At the ML-r2SCAN meta-GGA level, amorphous Si59Al21Y11La9 oxynitride with 6% N (remark: a learned potential made the glass) shows an estimated gap with tail states of 4.0 eV. According to ML-r2SCAN+D3, a-Si22As16Te42S20 (at.%) (remark: a learned potential made the glass) has an estimated gap without tail states of 1.5 eV. According to ML-HSE06 hybrid DFT, Ga67Ge8Si1As24 metallic glass (at.%) (remark: a learned potential made the glass) has an estimated gap without tail states of 1.9 eV. According to ML-HSE06 hybrid DFT, amorphous Al64Ge30Ta6 oxide (remark: a learned potential made the glass) has an estimated gap with tail states of 5.0 eV.